Estimated by a model fitted to DFT

a Ta2B(101)/Y2BiO2(103) stack was studied in ML-estimated r2SCAN+rVV10, where its interfacial work of separation equals 2.4 J m-2. Within ML-estimated r2SCAN+rVV10, a FeNi3(111)/NiSb(0001) stack is found to have an interfacial work of separation of 3.5 J m-2. a ScN(100)/InAs(100) stack was studied in ML-estimated r2SCAN+rVV10, where its interfacial work of separation equals 0.9 J m-2. Within ML-estimated r2SCAN+rVV10, a NbP(001)/Cu2HgGeS4(001) stack (remark: this method failed a lab check: work of separation) is found to have an interfacial work of separation of 2.5 J m-2. a LuPd(111)/VNi3(001) stack was studied in ML-estimated r2SCAN+rVV10, where its interfacial work of separation equals 3.5 J m-2. a LaFeO3(100)/RbSmO2(10-14) stack was studied in ML-estimated r2SCAN+rVV10, where its interfacial work of separation equals 0.9 J m-2. Within ML-estimated r2SCAN+rVV10, a Tl2PtCl6(100)/BaTe2(112) stack is found to have an interfacial work of separation of 0.4 J m-2. Fm-3m Al(110) on Pn-3m Cu2O(110) was studied in ML-estimated r2SCAN+rVV10 (remark: this method failed a lab check: work of separation), where its interfacial work of separation equals 2.5 J m-2. a CuGaTe2(110)/NiF2(101) stack was studied in ML-estimated r2SCAN+rVV10, where its interfacial work of separation equals 0.4 J m-2. a ScAl3(111)/Ti3InN(111) stack was studied in ML-estimated r2SCAN+rVV10, where its interfacial work of separation equals 3.3 J m-2. Within ML-estimated r2SCAN+rVV10, a Nb2Se(100)/ScF3(110) stack (remark: this method failed a lab check: work of separation) is found to have an interfacial work of separation of 0.6 J m-2. Within ML-estimated r2SCAN+rVV10, a monoclinic MoO2(100)/cubic GeTe(100) stack (remark: this method failed a lab check: work of separation) is found to have an interfacial work of separation of 0.6 J m-2. Within ML-estimated r2SCAN+rVV10, a SrNbO3(010)/Co2MnAl(100) stack is found to have an interfacial work of separation of 3.6 J m-2. Within ML-estimated r2SCAN+rVV10, a rhombohedral CuAlO2(01-12)/Li3PO4(101) stack is found to have an interfacial work of separation of 0.9 J m-2. the Ga(010)/YF3(001) interface was studied in ML-estimated r2SCAN+rVV10 (remark: this method failed a lab check: a work of adhesion's change between two substrates), where its interfacial work of separation equals 0.4 J m-2. a V3B2(201)/NdScO3(100) stack was studied in ML-estimated r2SCAN+rVV10 (remark: this method failed a lab check: work of separation), where its interfacial work of separation equals 2.7 J m-2. the TiAl(101)/NaF(110) interface was studied in ML-estimated r2SCAN+rVV10 (remark: this method failed a lab check: a work of adhesion's change between two substrates), where its interfacial work of separation equals 0.8 J m-2. a LaPd3(111)/hexagonal Co(10-11) stack was studied in ML-estimated r2SCAN+rVV10, where its interfacial work of separation equals 2.8 J m-2. the V(110)/VSi2(0001) interface was studied in ML-estimated r2SCAN+rVV10 (remark: this method has passed no lab check, and failed one on pairs that react), where its interfacial work of separation equals 5.1 J m-2. Within ML-estimated r2SCAN+rVV10, the Na(110)/NaF(110) interface (remark: this method failed a lab check: a work of adhesion's change between two substrates) is found to have an interfacial work of separation of 0.4 J m-2. Within ML-estimated r2SCAN+rVV10, Re(0001) on Pd2Si(11−21) (Fe2P structure) (remark: this method has passed no lab check, and failed one on pairs that react) is found to have an interfacial work of separation of 4.2 J m-2. Within ML-estimated r2SCAN+rVV10, a TiRu(110)/RuSb2(110) stack (remark: this method failed a lab check: work of separation) is found to have an interfacial work of separation of 2.9 J m-2. Fm-3m NdTe(100) on I-4 ZnIn2Te4(100) was studied in ML-estimated r2SCAN+rVV10 (remark: this method failed a lab check: work of separation), where its interfacial work of separation equals 0.6 J m-2. a FePt(001)/RuAs2(101) stack was studied in ML-estimated r2SCAN+rVV10 (remark: this method failed a lab check: work of separation), where its interfacial work of separation equals 3.4 J m-2. a ThRh3(111)/Be(0001) stack was studied in ML-estimated r2SCAN+rVV10, where its interfacial work of separation equals 4.1 J m-2. Within ML-estimated r2SCAN+rVV10, I4/mmm Rb2HgO2(001) on Fm-3m SrS(100) is found to have an interfacial work of separation of 0.7 J m-2. Within ML-estimated r2SCAN+rVV10, a LaYO3(001)/TiS3(001) stack is found to have an interfacial work of separation of 0.6 J m-2. Within ML-estimated r2SCAN+rVV10, a Cu2GeTe3(010)/PbSe(110) stack (remark: this method failed a lab check: work of separation) is found to have an interfacial work of separation of 0.7 J m-2. a tetragonal ZrO2(101)/MgRh2O4(111) stack was studied in ML-estimated r2SCAN+rVV10, where its interfacial work of separation equals 1.4 J m-2. Within ML-estimated r2SCAN+rVV10, a Pd13Te3(111)/MoSi2(110) stack is found to have an interfacial work of separation of 3.5 J m-2. Within ML-estimated r2SCAN+rVV10, a ZrW2(111)/cubic La(111) stack is found to have an interfacial work of separation of 3.4 J m-2. a Cu3Al(001)/Sm(0001) stack was studied in ML-estimated r2SCAN+rVV10, where its interfacial work of separation equals 2.8 J m-2.